Mg2BeNbZn2Ga2Pt4 in P4/mmm / ML-r2SCAN meta-GGA / DOS(E_F) (with SOC): 0.335 per eV per atom
La4Sn2Bi in I4/mmm / ML-r2SCAN meta-GGA / DOS(E_F) (with SOC): 0.75 per eV per atom